# Machine-learning estimates for known or invented materials (not simulated directly)

Q: What does ML-DFT (r2SCAN) give for the crystalline Pd/amorphous Al₂O₃ interface, interfacial oxygen 7 nm⁻² (remark: a learned potential made the glass; this method failed a lab check)?
A: The Φm,eff is 6.49 eV.

Task: estimate the ML-DFT (r2SCAN) result for W3Ba on amorphous Al2O3 with 7 O/nm² between them (remark: a learned potential made the glass; this method failed a lab check).
Answer: Φm,eff 3.23 eV

Task: estimate the ML-DFT (r2SCAN) result for Zr3Al on amorphous HfO2 with 7 O/nm² between them (remark: a learned potential made the glass; this method failed a lab check).
Answer: Φm,eff 3.53 eV

Task: estimate the ML-DFT (r2SCAN) result for the crystalline W₃Mg/amorphous ZrO₂ interface (remark: a learned potential made the glass; this method failed a lab check).
Answer: Φm,eff 3.77 eV

Task: estimate the ML-DFT (r2SCAN) result for the crystalline MoTiN₂/amorphous ZrO₂ interface (remark: a learned potential made the glass; this method failed a lab check).
Answer: Φm,eff 3.76 eV

Q: What does ML-DFT (r2SCAN) give for the largely disordered Pb₃Ru/amorphous Al₂O₃ interface (remark: a learned potential made the glass; this method failed a lab check)?
A: The Φm,eff is 4.03 eV.

Q: What does ML-DFT (r2SCAN) give for crystalline WRu on amorphous HfO2 (remark: a learned potential made the glass; this method failed a lab check)?
A: The Φm,eff is 4.23 eV.

Q: What does ML-DFT (r2SCAN) give for the Pd₃Zn/amorphous ZrO₂ interface (remark: a learned potential made the glass; this method failed a lab check)?
A: The Φm,eff is 4.66 eV.

Q: What does ML-DFT (r2SCAN) give for Ca3Al on amorphous Al2O3 (remark: a learned potential made the glass; this method failed a lab check)?
A: The Φm,eff is 3.24 eV.

Q: What does ML-DFT (r2SCAN) give for the PdRu/amorphous SiO₂ interface (remark: a learned potential made the glass; this method failed a lab check)?
A: The Φm,eff is 4.52 eV.

Q: What does ML-DFT (r2SCAN) give for the Mn₃Co/amorphous HfO₂ interface, interfacial oxygen 4.5 nm⁻² (remark: a learned potential made the glass; this method failed a lab check)?
A: The Φm,eff is 4.54 eV.

Q: What does ML-DFT (r2SCAN) give for the crystalline W₃Ti/amorphous ZrO₂ interface (remark: a learned potential made the glass; this method failed a lab check)?
A: The Φm,eff is 3.85 eV.